Estimates, from a fitted model

For each compound: ML-estimated band gap [eV]; ML-estimated thermal conductivity k [W/(m K)]; ML-estimated highest phonon frequency [cm⁻¹]
Zn0.4Be0.6Se [F-43m], 3.83, 10.3, 525
CsNi2B3O7, 3.69, 3.81, 1442
Cu1.92I0.018N0.162O0.9, 2.31, 2.10, 767
Cu6V4AgClO20, 1.65, 1.61, 1012
ZnInAsS, 1.47, 6.6, 301
Cs2HfBr6, 4.20, 0.54, 216
AgGa0.87In0.13Te2, 1.26, 1.23, 209
Cd0.3Zn0.7Se, 2.29, 3.53, 224
K2HfCu2S4, 2.47, 1.13, 385
Fe(NSnS)2, 1.22, 5.7, 680
Cs3Sb0.7Bi1.3Cl9, 2.85, 0.300, 308
GaN0.91As0.09, 2.51, 35.4, 678
BiSSi, 0.91, 3.04, 549
CoClO4 [No. 12], 4.30, 2.41, 1175
Ba2Mn2As2O, 0.78, 2.05, 417
ZnGdNO, 2.84, 4.31, 636